# Neural-network predictions for materials that may not exist (not calculations)

A neutral oxygen monovacancy (V_O) in CaTiO3 (No. 87) (μ_O at the O-rich limit) was studied in ML-r²SCAN, where its energy of formation equals 5.85 eV.
A neutral barium monovacancy (V_Ba) in Ba2SnO4 (No. 139) (μ_Ba at the Ba-rich limit) was studied in ML-r²SCAN, where its energy of formation equals 9.16 eV.
A neutral palladium monovacancy (V_Pd) in Pd2P2O7 (No. 15) (μ_Pd at the Pd-rich limit) was studied in ML-r²SCAN, where its energy of formation equals 2.62 eV.
A neutral calcium monovacancy (V_Ca) in Ca4Zn3Ag2Cd3As8 (No. 156) (μ_Ca at the Ca-rich limit) was studied in ML-r²SCAN, where its energy of formation equals 4.54 eV.